Estimated by a model fitted to DFT

formula & method & remark & work of separation [J/m^2] \\
\hline
P4/mmm MnPt(101) on P42/mnm SnO2(101) & ML-predicted r2SCAN+rVV10 & this method failed a lab check: work of separation & 2.47 \\
TiSi$_2$ (001) [Fddd]/A15 Nb$_3$Te (111) interface & ML-predicted r2SCAN+rVV10 & - & 3.65 \\
trigonal SrMg$_2$Bi$_2$ (0001)/rhombohedral Y$_6$WO$_{12}$ (10$\bar{1}$1) interface & ML-predicted r2SCAN+rVV10 & - & 1.56 \\
fcc Cu (100)/tetragonal TaAs (101) interface & ML-predicted r2SCAN+rVV10 & - & 2.84 \\